# Values estimated by a neural network for materials that may not exist (not simulated directly)

ML-r2SCAN+rVV10 gives amorphous 91.3WO3-8.7Ta2O5 (mol%) (remark: a learned potential made the glass) an energy of formation from the elements of -2.32 eV per atom.
ML-r2SCAN+rVV10 predicts that amorphous La0.53Ba0.33Zr0.14O0.762N0.429 (remark: a learned potential made the glass) has an energy of formation from the elements of -2.59 eV per atom.
ML-r2SCAN+rVV10 predicts that amorphous P61Si39 oxide (remark: a learned potential made the glass) has an energy of formation from the elements of -2.49 eV per atom.
ML-r2SCAN+rVV10 predicts that amorphous 59.3Nb2O5-17.7Bi2O3-23SiO2 (mol%) (remark: a learned potential made the glass) has an energy of formation from the elements of -2.64 eV per atom.
ML-r2SCAN+rVV10 predicts that amorphous Si0.63La0.17P0.16Zr0.04O0.998N0.665 (remark: a learned potential made the glass) has an energy of formation from the elements of -2.27 eV per atom.
ML-r2SCAN+rVV10 gives amorphous Ta74Bi15Ti11 oxide (remark: a learned potential made the glass) an energy of formation from the elements of -2.88 eV per atom.
ML-r2SCAN+rVV10 gives amorphous In44Sn38Si18 oxide (remark: a learned potential made the glass) an energy of formation from the elements of -1.98 eV per atom.
ML-r2SCAN+rVV10 gives amorphous Ta89Co11 oxide (remark: a learned potential made the glass) an energy of formation from the elements of -2.95 eV per atom.
ML-r2SCAN+rVV10 gives amorphous 76Al2O3-24P2O5 (mol%) (remark: a learned potential made the glass) an energy of formation from the elements of -3.00 eV per atom.
ML-DFT (r2SCAN) predicts that amorphous Si54Y34Al12 (remark: a learned potential made the glass) has an energy of formation from the elements of -0.47 eV per atom.
ML-r2SCAN+rVV10 gives amorphous Sb8Ge14Ga71P7 (remark: a learned potential made the glass) an energy of formation from the elements of 0.10 eV per atom.
ML-DFT (r2SCAN) gives amorphous Fe53N24P23 (remark: a learned potential made the glass) an energy of formation from the elements of -0.04 eV per atom.
ML-r2SCAN+rVV10 predicts that amorphous Ta59Al16Zr13Si12 oxide (remark: a learned potential made the glass) has an energy of formation from the elements of -3.11 eV per atom.
ML-r2SCAN+rVV10 predicts that amorphous As43Ge13Se44 (remark: a learned potential made the glass) has an energy of formation from the elements of -0.05 eV per atom.
ML-DFT (r2SCAN) predicts that amorphous Co58Si42 (remark: a learned potential made the glass) has an energy of formation from the elements of -0.22 eV per atom.
ML-r2SCAN+rVV10 gives amorphous 54.5In2O3-14.5Al2O3-12.7Ga2O3-18.2SnO2 (mol%) (remark: a learned potential made the glass) an energy of formation from the elements of -2.03 eV per atom.